Surrogate-model predictions

ML-predicted r2SCAN+rVV10 predicts that rhombohedral LaCuO3 (11-20) on a cubic ErAuSn (110) substrate (remark: this method failed a lab check: work of separation) has an ideal work of separation (W_sep) of 3.62 J m-2.

ML-predicted r2SCAN+rVV10 predicts that hexagonal Ti3AlC2 (0001) on a cubic Ca (110) substrate has an ideal work of separation (W_sep) of 1.75 J m-2.

ML-predicted r2SCAN+rVV10 gives cubic Li (110) on a cubic BN (110) substrate (remark: this method failed a lab check: work of separation) an ideal work of separation (W_sep) of 1.39 J m-2.

ML-predicted r2SCAN+rVV10 gives cubic Pd (100) on a tetragonal Cu2CdSiTe4 (001) substrate (remark: this method failed a lab check: work of separation) an ideal work of separation (W_sep) of 2.23 J m-2.

ML-predicted r2SCAN+rVV10 gives hexagonal CuS (0001) on a hexagonal Ti2AlN (0001) substrate an ideal work of separation (W_sep) of 4.84 J m-2.

ML-predicted r2SCAN+rVV10 predicts that orthorhombic YGe (001) on a SiC (110) (F-43m) substrate (remark: this method failed a lab check: work of separation) has an ideal work of separation (W_sep) of 2.09 J m-2.

ML-predicted r2SCAN+rVV10 gives Fm-3m YB12(111) on Fd-3m Si(100) (remark: this method failed a lab check: work of separation) an ideal work of separation (W_sep) of 3.27 J m-2.

ML-predicted r2SCAN+rVV10 predicts that rhombohedral Ni3S2 (21-31) on a rhombohedral KYS2 (10-14) substrate (remark: this method failed a lab check: work of separation) has an ideal work of separation (W_sep) of 0.81 J m-2.